Rough figures, taken from calculations and perturbed at random.

[approximate HSE06] The (+2/+1) thermodynamic transition level below the conduction band edge for Sr on the Hf site (Sr_Hf) in ordered Hf0.5Zr0.5O2 (Pc, an ordered alloy) (remark: the host may rearrange around Sr_Hf(+2); the host may rearrange around Sr_Hf(+1)) is about 4.68 eV.
The entry for N on O's site next to interstitial H in monoclinic HfO2 (P21/c) (remark: the host may rearrange around N_O–H_i(+5); N_O–H_i(+5) may not be converged) records the approximate HSE06 (+5/+2) thermodynamic transition level below the conduction band edge as 5.02 eV.
Approximate HSE06 predicts the (0/-1) thermodynamic transition level below the conduction band edge for a complex of Cl on the O site and Y on the Zr site (Cl_O–Y_Zr) in monoclinic O2Zr to be about -0.10 eV.
Result for C on O's site next to interstitial H in beta-Ga2O3 (C2/m) (remark: C_O–H_i(+5) may not be converged; the host may rearrange around C_O–H_i(+5)), approximate HSE06 level, (+5/+3) thermodynamic transition level below the conduction band edge: about 2.7 eV.
The approximate HSE06 prediction for the (+1/0) thermodynamic transition level below the conduction band edge of Fe on the Ga site (Fe_Ga) in β-Ga2O3 is about 3.37 eV.
The approximate HSE06 functional places the (+1/-1) thermodynamic transition level below the conduction band edge for Si on C's site next to interstitial H in 4H-SiC (P63mc) at about 1.40 eV.
Approximate HSE06 predicts the (-1/-3) thermodynamic transition level below the conduction band edge for a complex of Y on the Zr site and an O vacancy (Y_Zr–V_O) in ordered Hf0.5Zr0.5O2 (Pc, an ordered alloy) to be 0.87 eV.
Going by approximate HSE06, the (-1/-3) thermodynamic transition level below the conduction band edge for Mg on Zr's site next to Y on Zr's site in monoclinic ZrO2 (P21/c) should be 3.80 eV.
In this work, the (+2/+1) thermodynamic transition level below the conduction band edge for a complex of Ga on the Hf site and Y on the Zr site (Ga_Hf–Y_Zr) in ordered Hf0.5Zr0.5O2 (Pc, an ordered alloy) (remark: the host may rearrange around Ga_Hf–Y_Zr(+2); the host may rearrange around Ga_Hf–Y_Zr(+1)) at the approximate HSE06 level is about 4.60 eV.
The approximate HSE06 (0/-1) thermodynamic transition level below the conduction band edge for a complex of Ca on the Al site and Ti on the Al site (Ca_Al–Ti_Al) in sapphire (Al2O3) is about 3.55 eV.
For a complex of O on the As site and Te on the As site (O_As–Te_As) in AlAs (remark: the host may rearrange around O_As–Te_As(0)), we find the approximate HSE06 (+2/0) thermodynamic transition level below the conduction band edge to be 1.31 eV.
With exchange and correlation described by approximate HSE06, the (+3/+1) thermodynamic transition level below the conduction band edge for a complex of a C vacancy and interstitial H (V_C–H_i) in 4H-CSi (P63mc) is about 2.7 eV.
According to approximate HSE06, the (+1/-1) thermodynamic transition level below the conduction band edge for a complex of C on the Al site and Ga on the Al site (C_Al–Ga_Al) in α-Al2O3 (R-3c) (remark: C_Al–Ga_Al(-1) has rearranged away from the named sites) equals about 3.13 eV.
